Machine-learning estimates, not calculations

According to estimated hybrid DFT (HSE06), Cr in an interstitial position complexed with a Ti substitutional on Hf in baddeleyite-type HfO₂ (remark: shallow levels aren't counted) has a trap level E_t − E_v (1+/0) of 3.31 eV.
At the ML-predicted hybrid DFT (HSE06) level, a Sn substitutional on Al complexed with a Li substitutional on Al in corundum (Al₂O₃) (remark: shallow levels aren't counted) shows a trap level E_t − E_v (2+/1+) of 0.37 eV.
At the ML-predicted hybrid DFT (HSE06) level, As on In's site next to Fe on In's site in zinc-blende InP (F-43m) (remark: shallow levels aren't counted) shows a trap level E_t − E_v (2+/1+) of 0.15 eV.
At the surrogate hybrid DFT (HSE06) level, C on O's site next to Hf on Zn's site in wurtzite ZnO (P63mc) (remark: shallow levels aren't counted) shows a trap level E_t − E_v (2+/1+) of 0.74 eV.
According to surrogate hybrid DFT (HSE06), Al on Ge's site next to Li on Ge's site in alpha-quartz GeO2 (P3121) (remark: shallow levels aren't counted) has an acceptor ionization energy (0/1-) of 2.07 eV.
According to estimated hybrid DFT (HSE06), a Zn substitutional on Sn complexed with a C substitutional on O in tetragonal rutile SnO₂ (remark: shallow levels aren't counted) has a trap level E_t − E_v (5+/4+) of 0.54 eV.
At the ML-predicted hybrid DFT (HSE06) level, a Mo substitutional on Sc complexed with a Fe substitutional on Sc in cubic Sc₂O₃ (remark: shallow levels aren't counted) shows a trap level E_t − E_v (4+/3+) of 0.24 eV.
At the surrogate hybrid DFT (HSE06) level, Cr in an interstitial position complexed with Be in an interstitial position in 4H-SiC (remark: shallow levels aren't counted) shows a trap level E_t − E_v (1+/0) of 2.38 eV.
According to ML-hybrid DFT (HSE06), a Sc substitutional on Si complexed with a B substitutional on Si in alpha-quartz SiO₂ (P3₂21) (remark: shallow levels aren't counted) has a trap level E_t − E_v (1-/2-) of 3.65 eV.
According to estimated hybrid DFT (HSE06), Nb on Zr's site next to interstitial Cl in monoclinic ZrO2 (P21/c) (remark: shallow levels aren't counted) has an acceptor ionization energy (0/1-) of 3.93 eV.
At the surrogate hybrid DFT (HSE06) level, H in an interstitial position complexed with a Re substitutional on Ti in anatase TiO₂ (I4₁/amd) (remark: shallow levels aren't counted) shows a trap level E_t − E_v (2+/1+) of 3.45 eV.
At the estimated hybrid DFT (HSE06) level, a Nb substitutional on Mo complexed with an In substitutional on Mo in 2H-MoS₂ (P6₃/mmc) (remark: shallow levels aren't counted) shows a trap level E_t − E_v (1-/2-) of 0.34 eV.
At the estimated hybrid DFT (HSE06) level, Nb on Ca's site next to interstitial F in CaF2 (Fm-3m) (remark: shallow levels aren't counted) shows a trap level E_t − E_v (2+/1+) of 3.7 eV.
According to ML-hybrid DFT (HSE06), a Sc substitutional on Al complexed with antisite N on the Al sublattice in w-AlN (remark: shallow levels aren't counted) has a trap level E_t − E_v (3-/4-) of 5.29 eV.
At the surrogate hybrid DFT (HSE06) level, Fe in an interstitial position complexed with a Li substitutional on Ga in beta-Ga₂O₃ (remark: shallow levels aren't counted) shows an acceptor ionization energy (0/1-) of 3.24 eV.
According to ML-estimated hybrid DFT (HSE06), a W substitutional on Ga complexed with a Na substitutional on Ga in zinc-blende GaAs (remark: shallow levels aren't counted) has an acceptor ionization energy (0/1-) of 0.92 eV.
At the ML-predicted hybrid DFT (HSE06) level, a Ti substitutional on W complexed with a Sn substitutional on W in tungstenite (WS₂) (P6₃/mmc) (remark: shallow levels aren't counted) shows an acceptor ionization energy (0/1-) of 0.1 eV.
According to surrogate hybrid DFT (HSE06), a native O interstitial complexed with Mn in an interstitial position in bixbyite In₂O₃ (Ia-3) (remark: shallow levels aren't counted) has a trap level E_t − E_v (3+/2+) of 1.07 eV.
At the surrogate hybrid DFT (HSE06) level, a Sb substitutional on Si complexed with a N substitutional on Si in zinc-blende Si₀.₅Ge₀.₅ (F-43m) (alloy in an ordered configuration) (remark: shallow levels aren't counted) shows a trap level E_t − E_v (2+/1+) of 0.07 eV.
According to estimated hybrid DFT (HSE06), a Nb substitutional on La complexed with a Hf substitutional on Al in rhombohedral perovskite AlLaO₃ (remark: shallow levels aren't counted) has a trap level E_t − E_v (3+/2+) of 2.94 eV.
According to surrogate hybrid DFT (HSE06), a Sr substitutional on In complexed with a Na substitutional on Zn in ZnGaInO₄ (P2/m) (alloy in an ordered configuration) (remark: shallow levels aren't counted) has an acceptor ionization energy (0/1-) of 0.57 eV.
At the ML-hybrid DFT (HSE06) level, Cl in an interstitial position complexed with an In substitutional on Ga in cubic GaP (remark: shallow levels aren't counted) shows a trap level E_t − E_v (1+/0) of 1.06 eV.
At the ML-predicted hybrid DFT (HSE06) level, a Sr substitutional on Si complexed with a Hf substitutional on Si in Si₂N₂O (Cmc2₁) (remark: shallow levels aren't counted) shows an acceptor ionization energy (0/1-) of 2.15 eV.
According to ML-hybrid DFT (HSE06), Cu in an interstitial position complexed with a Sb substitutional in diamond cubic Si (remark: shallow levels aren't counted) has a trap level E_t − E_v (2+/1+) of 0.63 eV.
At the ML-hybrid DFT (HSE06) level, a vacant N site complexed with a Sn substitutional on Si in beta-Si₃N₄ (P6₃/m) (remark: shallow levels aren't counted) shows a trap level E_t − E_v (1-/3-) of 4.58 eV.
According to estimated hybrid DFT (HSE06), Mn in an interstitial position complexed with a Lu substitutional on Hf in hafnon (HfSiO₄) (remark: shallow levels aren't counted) has a trap level E_t − E_v (1+/0) of 3.55 eV.
According to ML-predicted hybrid DFT (HSE06), Be in an interstitial position complexed with a Si substitutional on Ga in alpha-GaN (remark: shallow levels aren't counted) has a trap level E_t − E_v (3+/1+) of 2.81 eV.
According to ML-hybrid DFT (HSE06), Cr in an interstitial position complexed with a K substitutional in diamond (C) (remark: shallow levels aren't counted) has a trap level E_t − E_v (1+/0) of 2.02 eV.
At the ML-estimated hybrid DFT (HSE06) level, a native B interstitial complexed with a W substitutional on B in BN (F-43m) (remark: shallow levels aren't counted) shows a trap level E_t − E_v (4+/3+) of 0.78 eV.
According to surrogate hybrid DFT (HSE06), Ag on Hf's site next to S on O's site in HfZrO4 (Pc) (an ordered alloy) (remark: shallow levels aren't counted) has a trap level E_t − E_v (1-/3-) of 2.76 eV.
At the ML-hybrid DFT (HSE06) level, a P substitutional on La complexed with a Cl substitutional on O in A-La₂O₃ (remark: shallow levels aren't counted) shows a trap level E_t − E_v (1-/2-) of 4.55 eV.